Estimates for ideal, clean interfaces

According to surrogate r2SCAN+rVV10, lanthanum dihydride (111) on 4H silicon carbide (0001)A (remark: this method failed a lab check: work of separation) has a work of separation of 2.5 J/m². According to surrogate r2SCAN+rVV10, a palladium (001)/tungsten monoboride (110) stack (remark: this method has passed no lab check, and failed one on pairs that react) has a work of separation of 4.14 J/m². At the surrogate r2SCAN+rVV10 level, a calcium (001)/hafnium carbide (001) stack (remark: this method has passed no lab check, and failed one on pairs that react) shows a work of separation of 1.58 J/m². At the surrogate r2SCAN+rVV10 level, Ba2Nb5O9 (001) on SrBiO3 (10-1) (remark: this method failed a lab check: work of separation) shows a work of separation of 2.21 J/m². According to surrogate r2SCAN+rVV10, hafnium disilicide (021) on pentaniobium trisilicide (100) has a work of separation of 3.43 J/m². According to surrogate r2SCAN+rVV10, P6/mmm NdGa2(0001) on P6/mmm NbAu2(10-11) has a work of separation of 3.06 J/m². At the surrogate r2SCAN+rVV10 level, hafnium dodecaboride (100) on barium selenide (100) (remark: this method failed a lab check: work of separation) shows a work of separation of 0.9 J/m². According to surrogate r2SCAN+rVV10, P4/mmm MnIr(112) on Im-3m Mo(100) has a work of separation of 4.65 J/m². At the surrogate r2SCAN+rVV10 level, discandium carbide (01-11) on dinickel boride (211) shows a work of separation of 3.65 J/m². According to surrogate r2SCAN+rVV10, sodium antimonide (0001) on hexagonal gallium nitride (0001)A has a work of separation of 1.27 J/m². At the surrogate r2SCAN+rVV10 level, FeAl3Si2 (001) on tungsten monoboride (001) shows a work of separation of 3.2 J/m². According to surrogate r2SCAN+rVV10, Cmcm V2B3(010) on Fm-3m ErAs(100) has a work of separation of 3.1 J/m². At the surrogate r2SCAN+rVV10 level, cubic copper(I) iodide (110) on copper indium diselenide (110) shows a work of separation of 0.72 J/m². According to surrogate r2SCAN+rVV10, TaIr3 (111) on zirconium (0001) has a work of separation of 5.26 J/m². According to surrogate r2SCAN+rVV10, monoclinic molybdenum dioxide (010) on cubic hafnium oxide (111) (remark: this method failed a lab check: work of separation) has a work of separation of 1.55 J/m². At the surrogate r2SCAN+rVV10 level, yttrium monosilicide (010) on tungsten mononitride (10-10) shows a work of separation of 2.37 J/m².